Predictions of a model fitted to DFT for materials that may not exist (not first-principles results).

compound, space group, case, method, remark, result
ScSmSi, I4/mmm, -, ML-r2SCAN, -, formation energy -0.73 eV/atom
MoAl(110) slab, C2/c, -, ML-PBEsol, -, work function 4.43 eV
Ba2ZrC2, P-3m1, (01-12) surface, ML-r2SCAN+rVV10, -, surface energy 0.48 J/m2
TlSCl, P2₁/c, -, ML-r2SCAN+rVV10, -, formation energy -0.71 eV/atom
monolayer MoSe2 on VSe2, -, -, ML-r2SCAN+rVV10 with HSE06 band edges, this method failed a lab check, electron barrier 1.28 eV
AgLaZnS₃, Cmcm, -, ML-r2SCAN, -, hole mass 1.25 m_e
ThY₆CaN₁₀, Pm, -, ML-r2SCAN, -, bulk modulus 133 GPa
YAu on top of F-terminated diamond (111), -, -, ML-r2SCAN, -, interface energy -5.21 J/m²